| crystal | space group | case | functional | surface energy [J/m²] |
|---|---|---|---|---|
| SrY$_4$Si$_5$O$_{17}$ | P2$_1$/m | (20-1) slab | ML-r2SCAN meta-GGA | 1.18 |